Properties predicted by machine learning for possibly hypothetical materials (not calculations).

Q: What does ML-HSE06 give for Li on Zn's site in YZnAsO (space group R-3m) (remark: further charges may be stable)?
A: The acceptor ionization energy (0/-) is 0.00 eV.

Task: estimate the ML-r²SCAN+rVV10 result for the WSi2(110)/1L GaSe junction.
Answer: unrelaxed W_sep 0.61 J/m^2

Q: What does ML-HSE06 give for N on O's site in Li5AlO4 (space group Pbca) (remark: further charges may be stable)?
A: The acceptor ionization energy (0/-) is 3.27 eV.

Task: estimate the ML-r²SCAN+rVV10 result for Pd(001) on TiAl-ended Ti3AlC(001) (antiperovskite structure) (remark: this method failed a lab check).
Answer: work of separation W_sep 4.80 J/m^2

Q: What does ML-r²SCAN give for amorphous lanthanum aluminum silicon oxide (Al/(La+Al+Si) = 0.37, Si/(La+Al+Si) = 0.17) (remark: a learned potential made the glass)?
A: The energy of formation is -3.40 eV per atom.

Q: What does ML-r²SCAN, quasi-harmonic to first order give for FrLiCdS2 (space group C2/m, monoclinic)?
A: The mean linear thermal expansion coefficient at 300 K from r2SCAN is 20.9 ×10⁻⁶ K⁻¹.

Task: estimate the ML-r²SCAN+rVV10 result for BaB2Se4 (space group Cc) (remark: without LO-TO splitting).
Answer: top zone-centre optical mode 785 cm⁻¹

Task: estimate the ML-r²SCAN+rVV10 result for amorphous tantalum lanthanum hafnium oxide (La/(Ta+La+Hf) = 0.32, Hf/(Ta+La+Hf) = 0.26) (remark: a learned potential made the glass).
Answer: formation energy E_f -3.48 eV per atom

Task: estimate the ML-r²SCAN result for SrLa2NiTe5 (11-20) (space group R-3m, rhombohedral).
Answer: E_vac − E_VBM 4.61 eV

Q: What does ML-r²SCAN+rVV10 give for La in dilute solid solution in Bi (space group R-3m, rhombohedral)?
A: The solution energy relative to the elemental solute is -1.31 eV.

Task: estimate the ML-r²SCAN with HSE06 band edges result for a neodymium-for-calcium substitution (Nd_Ca) in Ca4LuGa2Sb2N9 (space group Pm, monoclinic) (remark: further charges may be stable; 4f levels left out).
Answer: charge-state transition level (+/0) referenced to the VBM 2.33 eV

Q: What does ML-HSE06 + SOC give for a Ge0.0625Si0.9375/Si0.78125Ge0.1875Sn0.03125 heterostructure, coherently strained to (001)-oriented GaAs (remark: this method failed a lab check)?
A: The valence band offset Ev(Si0.9375Ge0.0625) − Ev(Si0.78125Ge0.1875Sn0.03125) is -0.09 eV.

Q: What does ML-r²SCAN+rVV10 give for Li2SnS3 (1-10) (space group P-1, triclinic)?
A: The E_surf is 0.42 J/m^2.

Task: estimate the ML-r²SCAN result for KNiZn (space group Pnma, orthorhombic).
Answer: unscreened plasma frequency 3.05 eV

Task: estimate the ML-r²SCAN+rVV10 result for Sn2Ta2O5 (space group P4/m, tetragonal).
Answer: enthalpy of formation -2.23 eV per atom

Task: estimate the ML-r²SCAN result for a-In–Ge–Te (59 at.% In, 10 at.% Ge and 31 at.% Te) (remark: a learned potential made the glass).
Answer: static dielectric constant ε0 32.2